# Learned estimates of DFT results for real and hypothetical materials

Crystal  Symmetry  System  Method  Result
R3̄m KLaO₂ (0001)/P2₁2₁2₁ BaSiO₃ (001) interface  -  -  ML-r2SCAN+rVV10 with HSE06 band edges  band offset VBM(KLaO₂) − VBM(BaSiO₃) 2.69 eV
trigonal AcCoIrO₆  P312, trigonal  -  ML-r2SCAN+U  effective mass of holes 6.6 m_0
monoclinic InNbNiSe₃  P2₁/m, monoclinic  -  ML-r²SCAN  estimated energy gap 0.00 eV
orthorhombic Bi₆Ca₃Ir₃Zr₂  Pmma, orthorhombic  -  ML-PBEsol  incompressibility 64 GPa
Ca3Ga2Si3O12  Ia-3d  -  ML-r²SCAN  static relative permittivity 9.4
La6Mg3Ga2Ir2  P-6m2  (10-10) surface  ML-r²SCAN  specific surface energy 0.82 J m-2
rhombohedral As₁₀Cd₅Cs₁₀Na₄Rb₆  R3̄m, rhombohedral  -  ML-r2SCAN+rVV10  effective mass of electrons 0.265 m_0
orthorhombic GeSe  P2₁2₁2₁, orthorhombic  -  ML-HSE06  static relative permittivity 18.7